# Predictions of a model fitted to DFT (not simulated directly)

ML-r²SCAN, quasi-harmonic to first order run on ZrVGe2 (space group Cmmm) finished: mean linear thermal expansion at 300 K by r2SCAN = 10 10⁻⁶/K
ML-r²SCAN with HSE06 band edges run on TiSb on BP(110) (remark: this method failed a lab check) finished: electron barrier = 1.1 eV
ML-r²SCAN+rVV10 run on C2/m Ni3Sn4(001) on Fm-3m NiSi2(110) (remark: this method failed a lab check) finished: work of separation = 2.0 J/m²
ML-r²SCAN run on silver cadmium aluminum oxide (AgCd2AlO4) (space group R32, #155), at 300 K finished: isotopically pure lattice thermal conductivity = 2.0 W/(m K)
ML-r²SCAN run on Pd-Cu-Bi compound Pd4Cu3Bi (space group P4/mmm, #123), (104)-oriented surface finished: work function = 4.7 eV
ML-r²SCAN run on CCd2CrO7 (space group P-1, #2) finished: hole mass = 4 m_e
ML-PBEsol run on zirconium tungsten nitride (Zr2WN4) (space group P63/mmc, #194) finished: resistivity at 300 K = 56 μΩ cm
ML-r²SCAN+D3 run on melt-quenched amorphous S0.61Si0.23As0.16 (remark: a learned potential made the glass) finished: formation energy = -0.4 eV/atom
ML-r²SCAN run on Zr3YN4 (space group P-3m1), (10-11) surface finished: work function = 3.0 eV
ML-r²SCAN+rVV10 with HSE06 band edges run on Tl(0001) on a HfO2(001) (tetragonal zirconia type) substrate finished: electron barrier = 1.3 eV
ML-r²SCAN+U+rVV10 run on copper vanadium niobium oxide (CuVNbO6) (space group P-1, #2), (01-1)-oriented surface finished: surface energy = 0.8 J/m²
ML-r²SCAN run on BeCr2S4 (space group Fd-3m) (remark: without LO-TO splitting) finished: highest zone-center phonon frequency = 492 cm⁻¹
ML-r²SCAN run on sodium lithium sulfide (NaLiS) (space group Pnma, #62) finished: electronic permittivity = 3.6
ML-r²SCAN run on ZrSn on amorphous ZrO2 with 2 O/nm² between them (remark: a learned potential made the glass) finished: unrelaxed work of separation = 3.0 J/m²
ML-GW (G₀W₀@r²SCAN) run on layered perovskite Ca3O7Ti2 finished: estimated band gap = 4.5 eV
ML-r²SCAN run on YPt3 on AlN(0001) finished: interface energy = 1.6 J/m²
ML-HSE06 with spin–orbit coupling run on junction between In0.3125Ga0.6875As and In0.1875Al0.0625Ga0.75As0.8125P0.1875, (001) orientation, at the in-plane lattice constant of GaAs (remark: this method failed a lab check) finished: electron barrier from the first layer into the second = 0.3 eV
ML-r²SCAN run on Be2GaNO2(11-20) slab (space group R3m, #160) finished: ionization potential = 6.0 eV
ML-r²SCAN with HSE06 band edges run on yttrium scandium oxide (YSc3O6) (space group P21/m, #11), substitutional nickel impurity at the scandium site (NiSc) (remark: further charges may be stable) finished: transition level above valence band (0/-1) = 1.5 eV
ML-r²SCAN+rVV10 run on CuPd(110) on a MnP-type PtSi(011) substrate (remark: this method failed a lab check) finished: work of separation = 3.2 J/m²
ML-r²SCAN with HSE06's shift run on melt-quenched amorphous Se0.73Te0.22Al0.05 (remark: a learned potential made the glass; this method failed a lab check) finished: estimated Tauc gap = 1.0 eV
ML-r²SCAN+rVV10 run on Sr-Sc-Tl-Rh compound Sr4Sc7TlRh (space group R-3m, #166) finished: estimated band gap = 0.0 eV
ML-r²SCAN+rVV10 run on melt-quenched amorphous Se0.36S0.31Zr0.25Si0.08 (remark: a learned potential made the glass) finished: Young's modulus = 34 GPa
ML-r²SCAN+rVV10 run on double-layer Ti6AgTe6 (remark: this method failed a lab check) finished: work of separation = 0.40 J/m²